Properties predicted by machine learning

At the ML-DFT-r2SCAN level, Ti15SbS32 (space group No. 166) shows a lowest plasmon of 10.0 eV. At the ML-DFT-r2SCAN level, ZnNiAl4 (space group No. 63) shows a lowest plasmon of 16.1 eV. At the ML-DFT-r2SCAN level, Y5SiS5 (space group No. 12) shows a lowest plasmon of 0.8 eV. At the ML-DFT-r2SCAN level, LaPd2Zn3 (space group C2/m) shows a lowest plasmon of 11.7 eV.